Surrogate-model predictions

## beryllium(10-11)/ZrPtGe(001)
ML-estimated r²SCAN+rVV10 results
ideal work of separation: 3.32 J/m2